{"formula": "RhB3O6", "sg": "P1, no. 1", "xc": "ML-DFT (r2SCAN)", "magnetic moment [μB per atom]": 0.00}
{"formula": "Tl2NiZrS4", "sg": "C2/c", "xc": "ML-r2SCAN+rVV10", "magnetic moment [μB per atom]": 0.00}